Surrogate-model predictions

wurtzite GaN in P63mc, complex of Cl substituting for N and Si occupying one Ga site at nearest-neighbour separation; surrogate HSE06; pair binding energy for a Fermi level at mid-gap -1.36 eV
hafnon, HfSiO4, complex of Y at a Hf site and a Zn atom occupying a Hf site; ML-predicted HSE06; binding energy (Fermi level at the valence band's top) 0.49 eV
bixbyite In2O3, C on O's site next to S on O's site; ML-HSE06 (remark: shallow levels aren't counted); charge transition level (+4/+2) below the conduction band minimum 0.61 eV
rutile GeO2 in P42/mnm, nearest-neighbour pair of Mg occupying one Ge site and a single Li atom replacing Ge; ML-predicted HSE06 (remark: shallow levels aren't counted); -2/-3 thermodynamic level (from VBM) 1.99 eV
bulk 2H-WSe2, C on Se's site next to P on Se's site; ML-predicted HSE06 (remark: shallow levels aren't counted); location of ε(-2/-3) above the valence band edge 1.43 eV
ZnS in F-43m, copper migration by the vacancy mechanism, zinc-blende, on Zn's site, paired with a vacancy of Zn, charge -3; estimated HSE06; migration barrier 1.38 eV
monoclinic ZrO2 in P21/c, substitutional Ge on the Zr sublattice next to a Si atom occupying a Zr site; estimated HSE06 (remark: shallow levels aren't counted); transition level above valence band (+1/0) 0.81 eV
4H-SiC in P63mc, O_Si-Ti_Si complex; surrogate HSE06; fixed-charge binding energy (q = +1) 0.53 eV
beta-Si3N4 in P63/m, Na_Si substitutional defect adjacent to Ge on the Si sublattice; estimated HSE06 (remark: shallow levels aren't counted); charge transition level (-1/-2) below the conduction band minimum 3.61 eV
wurtzite ZnO, N_O-Te_O complex; surrogate HSE06; energy lowering upon pairing, N_O(+3) + Te_O(0) → N_O–Te_O(+3) 0.96 eV
θ-Al2O3, Ni_Al bound to a nearest-neighbour Al vacancy with charge -2; estimated r2SCAN; migration energy 2.72 eV
hexagonal La2O3, nearest-neighbour configuration of the C interstitial and one In atom in place of a host La atom; ML-HSE06; binding energy (positive if they attract) (Fermi level at mid-gap) 0.95 eV